Machine-learning estimates for real and hypothetical materials:

Crystal; Method; Grain boundary segregation free energy [eV]
Na in Ag at 900 K; ML-r2SCAN meta-GGA; -0.23
As dissolved in Ni at 800 K; ML-r2SCAN meta-GGA; -0.62
Ge dissolved in Ni at 800 K; ML-r2SCAN meta-GGA; -0.36
Mn in Co at 650 K; ML-r2SCAN meta-GGA; -0.25